Properties predicted by machine learning for possibly hypothetical materials (not calculations)

With ML-DFT-r2SCAN, we obtain for a-K₀.₄₈Si₀.₃₄Na₀.₁₈O₁.₀₁ (remark: a learned potential made the glass) a low-frequency dielectric constant of 7.09. With ML-r2SCAN+rVV10 with HSE06 band edges, we obtain for I4/mcm Ta₂B(101) on P6₃mc GaN(0001)A (remark: this method failed a lab check) an electron injection barrier of 1.05 eV. With ML-r2SCAN+rVV10, we obtain for Pmmn Ag₃Sn(001) on P3̄m1 BaMg₂Sb₂(0001) (remark: this method failed a lab check) a work of separation per unit area of 0.96 J/m^2. Calculations on I4/mmm Ca₄Sb₂O(001)/I4̄2d MgGeP₂(001), coincidence cell 2 with ML-r2SCAN+rVV10 with HSE06 band edges yield an Ev(Ca₄Sb₂O) - Ev(MgGeP₂) of 0.53 eV. With ML-DFT-HSE06, we obtain for N substituting for O (NO) in GeS₂O₆ [#14] (remark: further charges may be stable) a trap level Et − Ev (1+/0) of 1.50 eV. Calculations on the PbZrO₃/BiAlO₃ heterojunction, pseudomorphic on LaGaO₃(001) with an ML model of a dielectric-dependent hybrid with spin–orbit coupling (remark: this method failed a lab check) yield an Ev(PbZrO₃) - Ev(BiAlO₃) of 0.42 eV. With ML-r2SCAN with HSE06's shift, we obtain for amorphous Bi₀.₈₁Sr₀.₁₉O₁.₄₀₅ (remark: a learned potential made the glass; this method failed a lab check) an estimated optical band gap Eg from the Tauc plot of 2.97 eV. With ML-DFT-r2SCAN, we obtain for the neutral Mg vacancy (VMg) in Ir₃Mg₅ [#193] (magnesium chemical potential at its upper limit) an E_f of 1.83 eV. Calculations on monolayer phosphorene in contact with CoSi₂(111) with ML-r2SCAN+rVV10 yield an unrelaxed work of separation W_sep of 1.28 J/m^2. Calculations on the β-Ga₂O₃/β-AlInₓGa₁₋ₓO₃ (x = 0.25) heterojunction, pseudomorphic on β-In₀.₂₅Ga₁.₇₅O₃(010) with an ML model of a dielectric-dependent hybrid with spin–orbit coupling (remark: this method failed a lab check) yield an Ec(β-AlIn₀.₂₅Ga₀.₇₅O₃) - Ec(β-Ga₂O₃) of 0.62 eV. Calculations on the InAs/In₀.₂₅Al₀.₇₅As₀.₆₈₇₅Sb₀.₃₁₂₅ heterojunction, pseudomorphic on AlAs₀.₆₂₅Sb₀.₃₇₅(001) with ML-HSE06 with spin–orbit coupling (remark: this method failed a lab check) yield an Ec(In₀.₂₅Al₀.₇₅As₀.₆₈₇₅Sb₀.₃₁₂₅) - Ec(InAs) of 1.12 eV. With ML-r2SCAN+rVV10 with HSE06 band edges, we obtain for Pnma Ir2Si(001) on Pbca PdS2(001) (remark: this method failed a lab check) an electron injection barrier of 0.41 eV. With ML-HSE06 with spin–orbit coupling, we obtain for Zn0.8125Mg0.1875Se/AlP0.625Sb0.375 on GaAs(001) (remark: this method failed a lab check) an Ec(AlP₀.₆₂₅Sb₀.₃₇₅) - Ec(Zn₀.₈₁₂₅Mg₀.₁₈₇₅Se) of 0.00 eV. With ML-DFT-r2SCAN, we obtain for the (121) MoVLa surface [#74] an E_vac − EF of 2.99 eV. Calculations on K3Rb8Np4ZnO24 [P-1] with ML-DFT-r2SCAN yield a hole mass of 23.3 m_e. Calculations on Mo(110) on MgO(110) (rock salt structure) with ML-r2SCAN+rVV10 (remark: this method failed a lab check) yield an interface separation energy of 2.23 J/m^2. Calculations on TiNb5Mo6 [Immm] with ML-DFT-r2SCAN yield an estimated energy band gap of 0.00 eV. Calculations on the O vacancy (VO) in GeAl₂O₄ [#62] with ML-r2SCAN with HSE06 band edges (remark: further charges may be stable) yield a trap level Et − Ev (1+/0) of 1.89 eV. With ML-DFT-r2SCAN, we obtain for Zn₁₆HgMg₇S₂₄ [#6] (300 K) an isotopically pure lattice thermal conductivity of 6.2 W/mK. Calculations on Ca₂B₂W₄O₁₇ [#2] with ML-r2SCANh yield an electronic contribution to the dielectric constant of 3.55. With ML-r2SCAN+rVV10, we obtain for the (100) IrAsSe surface [#198] a VBM depth below vacuum of 5.20 eV. With an ML model of a dielectric-dependent hybrid with spin–orbit coupling, we obtain for the β-(InₓGa₁₋ₓ)₂O₃ (x = 0.125)/β-AlInₓGa₁₋ₓO₃ (x = 0.5) heterojunction, pseudomorphic on β-Al₁.₅In₀.₂₅Ga₀.₂₅O₃(001) (remark: this method failed a lab check) an Ec(β-AlIn₀.₅Ga₀.₅O₃) - Ec(β-In₀.₂₅Ga₁.₇₅O₃) of 0.27 eV. Calculations on a-Hf₀.₅Ca₀.₂₈Ti₀.₂₂O₁.₇₂ with ML-r2SCAN+rVV10 (remark: a learned potential made the glass) yield a density of 6.55 g/cm^3. Calculations on Sn₂HfO₆ [#58] with ML-DFT-r2SCAN yield a formation energy of -2.48 eV per atom. With ML-DFT-r2SCAN, we obtain for Dy₂O₃ [#12] a high-frequency dielectric constant ε∞ (r2SCAN) of 4.14. Calculations on a-Si₀.₇₇Sc₀.₂₃O₁.₈₉ with ML-DFT-r2SCAN (remark: a learned potential made the glass) yield a formation energy per atom (ΔEf) of -3.06 eV per atom. With ML-DFT-r2SCAN, we obtain for IrCo₅Ca₄ [#12] a bulk modulus B0 of 61 GPa. Calculations on the amorphous ZrO₂/V₃Ru interface, interfacial oxygen 2 nm⁻² with ML-DFT-r2SCAN (remark: a learned potential made the glass) yield an unrelaxed work of separation of 3.57 J/m^2. With ML-r2SCAN+rVV10, we obtain for the (110) surface of LiMgBeInS4 [C2/c] a VBM depth below vacuum of 6.26 eV. With ML-r2SCAN+U, we obtain for MoV₁₅Sr₁₆O₄₈ [#2] a formation energy of -2.94 eV per atom. With ML-HSE06 with spin–orbit coupling, we obtain for the ZnₓCd₁₋ₓSe (x = 0.875)/Si₁₋ₓSnₓ (x = 0.03125) heterojunction, pseudomorphic on Si₀.₂₅Ge₀.₇₅(001) (remark: this method failed a lab check) an Ec(Si₀.₉₆₈₇₅Sn₀.₀₃₁₂₅) - Ec(Zn₀.₈₇₅Cd₀.₁₂₅Se) of -0.44 eV. With an ML model of a dielectric-dependent hybrid with spin–orbit coupling, we obtain for SrTiO3/LaAl0.5Sc0.5O3 on AgTa0.75Nb0.25O3(001) (remark: this method failed a lab check) an Ec(LaAl₀.₅Sc₀.₅O₃) - Ec(SrTiO₃) of 2.63 eV.